Machine-learning estimates, not calculations

* zinc-blende InP (space group F-43m), Sn on In's site next to interstitial Cr: ML-predicted HSE06 Fermi-level-dependent binding energy at the valence band's top -0.69 eV
* diamond cubic Si, Si_i defect and Ti substituting for Si side by side: ML-estimated HSE06 neutral binding energy 0.81 eV
* bulk hexagonal BN, Mn on B's site next to a vacancy of N: estimated HSE06 binding energy (positive if they attract) (Mn_B(-1) + v_N(0) → Mn_B–v_N(-1)) 4.16 eV
* monoclinic HfO2, O vacancy paired with a Cu interstitial: ML-predicted HSE06 binding energy (positive if they attract) (v_O(0) + Cu_i(0) → v_O–Cu_i(0)) 1.71 eV
* alpha-Al2O3 (space group R-3c), Sr substituting for Al next to a Cu atom at an interstitial site: estimated HSE06 binding energy (positive if they attract) (between neutral defects) 7.29 eV
* 4H-SiC (space group P63mc), Ti_Si-Be_i pair: ML-HSE06 binding energy (attraction positive) for Ti_Si(0) + Be_i(+1) → Ti_Si–Be_i(+1) 1.12 eV
* zinc-blende ZnSe (space group F-43m), Cl at an interstitial site adjacent to a single Ge atom replacing Zn: surrogate HSE06 binding energy (positive if they attract) (between neutral defects) 1.17 eV
* fluorite CeO2, As_O-F_i pair: surrogate HSE06 complex binding energy for total charge 0 1.08 eV
* bixbyite In2O3, Cl_O-K_In complex: ML-estimated HSE06 association energy for Cl_O(+1) + K_In(0) → Cl_O–K_In(+1) 0.65 eV
* zinc-blende GaAs, Se_As-Be_i complex: ML-estimated HSE06 reaction energy gain for Se_As(+1) + Be_i(+2) → Se_As–Be_i(+3) -0.87 eV
* hexagonal GaN, Re on Ga's site next to interstitial Na: surrogate HSE06 binding energy, neutral complex from neutral partners 0.99 eV
* w-AlN, nearest-neighbor pair of interstitial H and As replacing a N atom: surrogate HSE06 stabilization energy of the pair in As_N(+2) + H_i(+1) → As_N–H_i(+3) -0.54 eV